Estimates for ideal, clean interfaces

## R-3c Ti2O3(0001) on P4/mmm TaRu(111)
surrogate r²SCAN+rVV10 results
work of separation: 2.9 J/m²